K<sub>7</sub>Th<sub>4</sub>Ge<sub>3</sub>As<sub>3</sub>S<sub>22</sub> [P2<sub>1</sub>/c, No. 14] was studied in ML-r²SCAN+rVV10, where its conduction-band effective mass equals 3 m_0.
Within ML-r²SCAN+rVV10, amorphous Al93Bi7 oxide (remark: a learned potential made the glass) is found to have a formation energy of -3.1 eV atom⁻¹.
Within an ML model of a dielectric-dependent hybrid with spin–orbit coupling, the β-Ga<sub>1.25</sub>Al<sub>0.75</sub>O<sub>3</sub>–β-AlGa<sub>0.5</sub>In<sub>0.5</sub>O<sub>3</sub> heterointerface, coherently strained to (001)-oriented β-Al<sub>2</sub>O<sub>3</sub> (remark: this method failed a lab check) is found to have a conduction band step from β-Al<sub>0.75</sub>Ga<sub>1.25</sub>O<sub>3</sub> to β-AlIn<sub>0.5</sub>Ga<sub>0.5</sub>O<sub>3</sub> of -0.7 eV.
K<sub>5</sub>I<sub>2</sub>BrCl<sub>2</sub> [P-3m1, No. 164] was studied in ML-r²SCAN+rVV10, where its hole eff. mass equals 2.8 m_0.
the Ga<sub>0.6875</sub>In<sub>0.3125</sub>P–Ga<sub>0.8125</sub>In<sub>0.1875</sub>P heterointerface, coherently strained to (001)-oriented AlP was studied in ML-HSE06 with spin–orbit coupling (remark: this method failed a lab check), where its conduction band step from In<sub>0.3125</sub>Ga<sub>0.6875</sub>P to In<sub>0.1875</sub>Ga<sub>0.8125</sub>P equals 0.0 eV.
Rb3NpO2F5 [I41/a] was studied in ML-DFT-HSE06, where its estimated bandgap equals 4.0 eV.
FeNiSb6 [C2/m] was studied in ML-DFT-r2SCAN, where its elastic shear modulus equals 59 GPa.
Within ML-DFT-r2SCAN, VFeMo<sub>4</sub> [Cmmm, No. 65] is found to have a free-carrier plasma frequency of 5.2 eV.
CaSbF<sub>5</sub> [Pbcm, No. 57] was studied in ML-DFT-r2SCAN, where its high-frequency dielectric constant ε<sub>∞</sub> equals 2.5.
Within an ML model of a dielectric-dependent hybrid with spin–orbit coupling, the AgTaO<sub>3</sub>–CaHfO<sub>3</sub> heterointerface, coherently strained to (001)-oriented BaTiO<sub>3</sub> (remark: this method failed a lab check) is found to have a valence band step from CaHfO<sub>3</sub> to AgTaO<sub>3</sub> of 1.0 eV.
ErNi₂Ag₂ [I4/mmm] was studied in ML-DFT-r2SCAN, where its elastic shear modulus equals 37 GPa.
Sr migration by the vacancy mechanism in Sr6LuSb(BO3)6 [R-3] (charge: 2, path: the easiest) was studied in ML-r²SCAN+U on a learned potential's paths, where its diffusion energy barrier equals 1.6 eV.
CsKGa<sub>2</sub>S<sub>4</sub> [C2, No. 5] was studied in ML-r²SCAN+rVV10, where its conduction-band effective mass equals 0.4 m_0.
Within ML-DFT-HSE06, the (100) surface plane of Cs<sub>3</sub>PaO<sub>2</sub>Cl<sub>4</sub> [C2/c, No. 15] (from the bulk band edges) is found to have an ionization energy of 6.2 eV.
Within ML-DFT-HSE06, Mg<sub>10</sub>Te<sub>3</sub>As<sub>2</sub>Se<sub>10</sub> [P1, No. 1] is found to have an estimated bandgap of 1.8 eV.
Within ML-DFT-HSE06, Ca on K's site in K4GaSbTe2 [Cmmm] (remark: further charges may be stable) is found to have a (+1/0) CTL above the VBM of 1.4 eV.
Tb2Pu17C2 [I4/mcm] was studied in ML-DFT-r2SCAN, where its bulk modulus B<sub>0</sub> equals 47 GPa.
Within ML-r²SCAN with HSE06's shift, amorphous Sb31Se33S36 (remark: a learned potential made the glass; this method failed a lab check) is found to have an estimated E<sub>g</sub> (Tauc) of 1.4 eV.
ScPt<sub>2</sub>O<sub>4</sub> [I4<sub>1</sub>/a, No. 88] was studied in ML-DFT-r2SCAN, where its elastic shear modulus equals 67 GPa.
Within ML-DFT-r2SCAN, a-Si-Al-O-N (cation ratio Si:Al = 95:5, N/(N+O) = 0.11) (remark: a learned potential made the glass) is found to have a formation energy of -2.7 eV atom⁻¹.
The (20-21) surface plane of Sr<sub>15</sub>TaGa<sub>21</sub>Cu<sub>18</sub> [P-3m1, No. 164] was studied in ML-DFT-r2SCAN, where its specific surface energy equals 0.8 J/m^2.
CuBe [Pm-3m, No. 221] was studied in ML-DFT-PBEsol, where its ρ(300 K) equals 4.1 μΩ·cm.
Within ML-r²SCAN with HSE06 band edges, Co2Si on 3C-SiC(110) (remark: this method failed a lab check) is found to have a barrier height Φ<sub>Bn</sub> of 0.6 eV.
CaLa<sub>3</sub>Ge<sub>2</sub> [Pmc2<sub>1</sub>, No. 26] was studied in ML-DFT-r2SCAN, where its ρ(300 K) equals 235 μΩ·cm.